# Approximate values from a learned model for known or invented materials (not simulated directly)

Q: What does ML-r²SCAN+rVV10 give for the ZrSiTe/GaS monolayer junction?
A: The unrelaxed work of separation W_sep is 0.24 J/m^2.